ML-r2SCAN predicts that SmNd7O16 (space group P4/mmm, No. 123) has a bulk modulus B0 of 145 GPa. ML-LDA gives RuWTi (space group P4/nmm, No. 129) a modulus of rigidity (G) of 120 GPa. ML-r2SCAN+rVV10 gives amorphous tin zinc indium gallium oxide (Zn/(Sn+Zn+In+Ga) = 0.23, In/(Sn+Zn+In+Ga) = 0.19, Ga/(Sn+Zn+In+Ga) = 0.14) (remark: a learned potential made the glass) a density of 6.35 g cm⁻³. ML-r2SCAN gives a (10-10) slab of Ga2Pt3 (space group P63/mmc, No. 194) an electron work function of 4.77 eV. ML-r2SCAN+rVV10 with HSE06 band edges predicts that Nb4N5(100)/BaS(100) (remark: this method failed a lab check) has an electron injection barrier of 0.41 eV. an ML model of a dielectric-dependent hybrid + SOC gives the β-Al0.5In0.25Ga1.25O3/β-AlxIn1−xGaO3 (x = 0.75) heterojunction on a (010) β-Al0.75Ga1.25O3 substrate (remark: this method failed a lab check) a VBO (first layer − the second layer) of 0.09 eV. ML-r2SCAN predicts that the (130) surface of BaLa2Te4 (space group Cmcm) has a valence band maximum below the vacuum level of 4.78 eV. ML-r2SCAN predicts that Ag3SbS3 (silver orthothioantimonite) (space group R3, No. 146) has an average lattice thermal conductivity κL at 300 K without isotope scattering (Boltzmann transport equation, r2SCAN) of 0.42 W m⁻¹ K⁻¹. ML-r2SCAN with HSE06 band edges gives a Sc3In/InGaP2(110) stack (remark: this method failed a lab check) an electron injection barrier of 0.69 eV. ML-r2SCAN predicts that amorphous hafnium titanium oxide (Hf0.66Ti0.34O2) (remark: a learned potential made the glass) has a DC dielectric constant of 22.1. ML-r2SCAN predicts that AlMoGe (space group F222, No. 22) has a predicted energy band gap of 0.00 eV. an ML model of the study of a defect (r2SCAN, against HSE06's band edges) gives the Cu vacancy (V_{Cu}) in Ti2CrCu2O7 (space group C2/m, No. 12) (remark: further charges may be stable) a defect formation energy for a midgap Fermi level, minimized over the allowed atomic chemical potentials of -0.02 eV. ML-PBEsol predicts that a (100) slab of TlSc3B (space group Pm-3m, No. 221) has a surface energy per unit area of 1.30 J/m2. ML-r2SCAN predicts that the (11-20) surface of Sc6Ru2Pt9W (space group R-3m) has a surface energy per unit area of 1.94 J/m2. ML-r2SCAN predicts that NiZr amorphous alloy (atomic ratio Ni:Zr = 75:25) (remark: a learned potential made the glass; the modulus is about 15% above a fully relaxed glass's) has a modulus of elasticity of 115 GPa. ML-r2SCAN+U predicts that NiSnEuO6 (space group C2/c) has an effective mass of holes of 4.4 m_0. ML-HSE06 predicts that C32H24Br4N8O10Zn (space group P-1, No. 2) has a predicted energy band gap of 3.32 eV. ML-r2SCAN predicts that NiCu5InMn (space group Pmm2, No. 25) has an electrical resistivity at 300 K of 10.2 μΩ-cm. ML-r2SCAN predicts that a (130) slab of La6CoN4 (space group Cmcm, No. 63) has an electron work function of 2.33 eV. ML-r2SCAN predicts that the (101) surface of V2Ru3 (space group I4/mmm) has a r²SCAN adsorption energy of Cl of -2.28 eV. ML-HSE06 gives amorphous As62Ge13Se18Te7 (remark: a learned potential made the glass) a predicted band gap (tail states excluded) of 1.66 eV. ML-HSE06 gives Ca on Zn's site in Zn2Si2As3P (space group C2) (remark: further charges may be stable) a (-/0) charge transition level above the VBM of 1.91 eV. ML-r2SCAN predicts that a Mo3Ge/ZnO(000-1) stack has an interfacial energy σ of 0.71 J/m2. ML-r2SCAN+rVV10 with HSE06 band edges gives BaO-terminated BaZrO3(001) with a Bi(0001) overlayer an electron injection barrier of 2.84 eV. ML-r2SCAN+rVV10 predicts that a-SrSiTaAlON (12.7 at.% Sr, 11.5 at.% Si, 11.1 at.% Ta, 5.7 at.% Al, 33 at.% O and 26 at.% N) (remark: a learned potential made the glass) has a density of 5.31 g cm⁻³. ML-r2SCAN+rVV10 predicts that Hg6NiCo3K2Ge (space group P1, No. 1) has a heat of formation of 0.05 eV atom⁻¹. ML-r2SCAN predicts that Nb3TaCs2Se11 (space group P1, No. 1) has a heat of formation of -1.05 eV atom⁻¹. an ML model of the study of adsorption in HSE06 (starting from r2SCAN's structures) predicts that a (011) slab of ThGeO4 (thorium orthogermanate) (space group P21/c, No. 14) has an E_ads(H) from HSE06 of 0.68 eV. an ML model of a dielectric-dependent hybrid + SOC predicts that the YScO3/CaHfO3 heterojunction on a (001) SrTiO3 substrate (remark: this method failed a lab check) has a VBO (first layer − the second layer) of 0.48 eV. ML-r2SCAN with HSE06 band edges gives the Li vacancy (V_{Li}) in TmLiRb2TeF10 (space group P21, No. 4) (remark: further charges may be stable; 4f levels left out) a (-/0) charge transition level above the VBM of 2.00 eV. ML-r2SCAN+U gives CuNa2F6 (space group P21/c, No. 14) a heat of formation of -2.10 eV atom⁻¹. ML-r2SCAN with HSE06 band edges predicts that interstitial H in Ca2TiO4 (space group Pnma) (in the growth that favours it most) (remark: further charges may be stable) has a defect formation enthalpy with the Fermi energy at midgap of 0.90 eV.